{"compound": "Cu14 Hg7 S25 Si8 Te7", "space_group": "Cm, no. 8", "method": "ML-r2SCAN", "bulk modulus of elasticity [GPa]": 63}
{"compound": "LaZr2InGa3Cu2", "space_group": "Immm", "method": "ML-r2SCAN", "bulk modulus of elasticity [GPa]": 99}
{"compound": "Cr1 Ga1 La2 O6", "space_group": "Cm, no. 8", "method": "ML-r2SCAN+U", "bulk modulus of elasticity [GPa]": 182}
{"compound": "Al2SnAs2", "space_group": "R3m", "method": "ML-r2SCAN+rVV10", "bulk modulus of elasticity [GPa]": 61}
{"compound": "Ga2 In1 Ir1 Ti2", "space_group": "P-6m2, no. 187", "method": "ML-r2SCAN", "bulk modulus of elasticity [GPa]": 133}
{"compound": "Al1 As1 Ni1", "space_group": "P2_13, no. 198", "method": "ML-r2SCAN", "bulk modulus of elasticity [GPa]": 125}
{"compound": "Ir3 Si1 Sr1", "space_group": "P4mm, no. 99", "method": "ML-r2SCAN", "bulk modulus of elasticity [GPa]": 170}
{"compound": "KFe(SeO3)(SeO4)", "space_group": "R-3m", "method": "ML-r2SCAN+U", "bulk modulus of elasticity [GPa]": 31}
{"compound": "Cl6 Ge1 Tl1 Y1", "space_group": "P-1, no. 2", "method": "ML-r2SCAN+rVV10", "bulk modulus of elasticity [GPa]": 16}
{"compound": "Ac1 C2 Na1 O6", "space_group": "Pmc2_1, no. 26", "method": "ML-r2SCAN", "bulk modulus of elasticity [GPa]": 68}
{"compound": "Mg2Ag2BiAs", "space_group": "P-6m2", "method": "ML-r2SCAN+rVV10", "bulk modulus of elasticity [GPa]": 61}
{"compound": "In1 Ir3 La4", "space_group": "Pmm2, no. 25", "method": "ML-r2SCAN", "bulk modulus of elasticity [GPa]": 73}
{"compound": "La2 Os1 Se1", "space_group": "R-3m, no. 166", "method": "ML-r2SCAN", "bulk modulus of elasticity [GPa]": 71}
{"compound": "Ga1 O12 P5", "space_group": "P1, no. 1", "method": "ML-r2SCAN+U", "bulk modulus of elasticity [GPa]": 19}
{"compound": "Ag1 Ca1 Nb2 Pd1", "space_group": "P4/nmm, no. 129", "method": "ML-r2SCAN", "bulk modulus of elasticity [GPa]": 96}
{"compound": "H1 O2 Tl1", "space_group": "P2_1/m, no. 11", "method": "ML-r2SCAN", "bulk modulus of elasticity [GPa]": 82}
{"compound": "NpTi3Ga4", "space_group": "Pm", "method": "ML-r2SCAN", "bulk modulus of elasticity [GPa]": 102}
{"compound": "YAuIr4", "space_group": "F-43m", "method": "ML-r2SCAN", "bulk modulus of elasticity [GPa]": 240}
{"compound": "Ca2 Co6 Sc1 Zn27", "space_group": "P-4m2, no. 115", "method": "ML-r2SCAN", "bulk modulus of elasticity [GPa]": 92}
{"compound": "Cr1 Ho3 O6", "space_group": "Cmc2_1, no. 36", "method": "ML-r2SCAN", "bulk modulus of elasticity [GPa]": 157}
{"compound": "Er1 Ga1 Zr1", "space_group": "P-62m, no. 189", "method": "ML-r2SCAN", "bulk modulus of elasticity [GPa]": 81}
{"compound": "Rh1 Sn2 Zr1", "space_group": "Cmcm, no. 63", "method": "ML-r2SCAN", "bulk modulus of elasticity [GPa]": 118}
{"compound": "Ba1 Cu3 S3", "space_group": "C2/c, no. 15", "method": "ML-r2SCAN", "bulk modulus of elasticity [GPa]": 59}
{"compound": "Ba2HfTe4", "space_group": "P21/m", "method": "ML-r2SCAN+rVV10", "bulk modulus of elasticity [GPa]": 23}